Rough figures, taken from calculations and perturbed at random.

For the Sc–vacancy pair moving on the Ge sublattice in rutile germanium dioxide (-5 charge state) (remark: The guest and the vacancy have formal charges of one sign, so they may repel, and be kept together only by the definition), the E_mig along [0 0 1] at the approximate hybrid DFT (HSE06) level of theory is about 3.35 eV.
The E(−1/0) - E_VBM obtained with approximate DFT (r2SCAN) for substitutional Ti on the Al site in aluminum nitride (AlN) is about 4.81 eV.
Result for interstitial C diffusion in α-quartz germanium dioxide (neutral), approximate DFT (r2SCAN) level, E_mig along [0 0 1]: 2.81 eV.
We consider Lu3Si5 on a Si (111) substrate (remark: this method failed its lab check), for which the approximate r2SCAN with HSE06 band edges barrier height Φ_Bp is 1.1 eV.
For the energy for Ga-site substitution in the GaAs interior with respect to the main interfacial site for Ge_Al or Ge_Ga at the Al0.5Ga0.5As/GaAs(001) interface (areal density 1.56 × 10¹⁴ cm⁻²), the approximate DFT (r2SCAN) value is about 0.03 eV.
Next is cubic LaRh2 (100) deposited on tetragonal AlInP2 (100) [zincblende (110)] (remark: this method failed a lab check: a barrier's change between two metals on one substrate), where approximate r2SCAN+rVV10 with HSE06 band edges puts the barrier height Φ_Bp at about 0.57 eV.
Evaluating the valence band step from BiOCl to MoSe2 for monolayer BiOCl stacked on monolayer MoSe2 (remark: this method failed a lab check: barrier for holes) with approximate r2SCAN+rVV10 with HSE06 band edges gives 2.4 eV.
Within the approximate r2SCAN (VASP, on a learned potential's structure, cutoff ev: 450, mesh ang: 48) approximation, the GB segregation energy E_seg per defect for a Σ11(113) grain boundary in Cu with C in hole 1, in a 3-fold cell takes the value -0.81 eV.
